Estimated by a model fitted to DFT

Task: estimate the ML-estimated r²SCAN+rVV10 result for hexagonal YCu$_{5}$ (11$\bar{2}$1) on a cubic Laves phase PrMg$_{2}$ (110) substrate.
Answer: interfacial work of separation 2.46 J m-2

Task: estimate the ML-estimated r²SCAN+rVV10 result for A15 Cr$_{3}$Si (110) on a hexagonal Pt$_{2}$B (0001) substrate.
Answer: interfacial work of separation 4.53 J m-2

Task: estimate the ML-estimated r²SCAN+rVV10 result for cubic Sc$_{3}$InN (100) on an orthorhombic Cu$_{3}$Sn (021) substrate.
Answer: interfacial work of separation 2.5 J m-2

Q: What does ML-estimated r²SCAN+rVV10 give for cubic Cu$_{3}$Au (111) on a full-Heusler Co$_{2}$MnAl (111) substrate?
A: The interfacial work of separation is 3.23 J m-2.

Task: estimate the ML-estimated r²SCAN+rVV10 result for hexagonal Zr$_{5}$Si$_{3}$ (10$\bar{1}$0) on a hexagonal Hf (10$\bar{1}$1) substrate.
Answer: interfacial work of separation 3.7 J m-2

Q: What does ML-estimated r²SCAN+rVV10 give for Mn5Si3-type Ti$_{5}$Si$_{3}$ (0001) on a cubic Laves phase YRh$_{2}$ (100) substrate?
A: The interfacial work of separation is 4.4 J m-2.

Q: What does ML-estimated r²SCAN+rVV10 give for cubic Mo$_{3}$Si (110) on an orthorhombic Ag$_{2}$SeO$_{4}$ (011) substrate (remark: this method failed a lab check: work of separation)?
A: The interfacial work of separation is 3.3 J m-2.

Task: estimate the ML-estimated r²SCAN+rVV10 result for cubic ThO$_{2}$ (111) on a cubic GaAs (111)B substrate.
Answer: interfacial work of separation 0.97 J m-2

Task: estimate the ML-estimated r²SCAN+rVV10 result for tetragonal MgSiAs$_{2}$ (100) on a rhombohedral SmSI (0001) substrate.
Answer: interfacial work of separation 0.24 J m-2

Task: estimate the ML-estimated r²SCAN+rVV10 result for the rock salt-type NaF (110)–Mg (0001) interface (remark: this method failed a lab check: a work of adhesion's change between two substrates).
Answer: interfacial work of separation 0.51 J m-2

Q: What does ML-estimated r²SCAN+rVV10 give for Pb(001) on Ta2O5(110) (B-type pentoxide structure) (remark: this method failed a lab check: a work of adhesion's change between two substrates)?
A: The interfacial work of separation is 0.63 J m-2.

Q: What does ML-estimated r²SCAN+rVV10 give for orthorhombic GeAsSe (001) on a tetragonal SrO$_{2}$ (001) substrate?
A: The interfacial work of separation is 0.33 J m-2.